Surrogate-model predictions (not first-principles results).

| formula | space group | system | theory | result |
|---|---|---|---|---|
| ordered Ba0.5Ca0.5N | C2/m | (31-1) surface, from the bulk band edges | ML-r²SCAN | IP 2.36 eV |
| CuNiTe2O8 | P21212 | - | ML-r2SCAN+U, with HSE06's ε∞ | static relative permittivity 10.5 |
| Rh2Si in contact with AlGaN2 (10-10) | - | - | ML-r²SCAN | specific interface energy γ_i 1.87 J m⁻² |
| Cu2AlO4 (copper aluminum oxide) | P2/m | - | ML-r2SCAN+U | estimated energy band gap 0.26 eV |